Crystal; Space group; Method; Result
ordered TmHf0.75Zr0.25Ge2Au2; P4mm; ML-r2SCAN; longitudinal wave speed cL 3.94 km/s
VRu2Pt; P4/mmm; ML-r2SCAN; 700–1350 nm absorption cross section per volume of a sphere in water in the small-particle limit 2.30 μm²/μm³
CoVZr2; P2/m; ML-r2SCAN; 44 component of the elastic stiffness tensor in Voigt notation 48.3 GPa
Mo3Ni3N; P-6m2; ML-r2SCAN; phonon free energy at 298 K 10 meV/atom
Mn2WV6; R3; ML-r2SCAN; maximum spin moment within an atomic sphere 2.46 Bohr magnetons
HfSnBi2O6; R-3; ML-r2SCAN + SOC; Eg (r2SCAN+SOC) 1.83 eV
interface of GaAs0.4375P0.0625Sb0.5 with In0.8125Ga0.1875P, pseudomorphic on GaAs(001); -; ML-HSE06 + SOC; estimated band gap of GaAs0.4375P0.0625Sb0.5 0.91 eV
Bi2La2OS4F; P-4m2; ML-r2SCAN; ε2^inter(0.75 eV) 2.14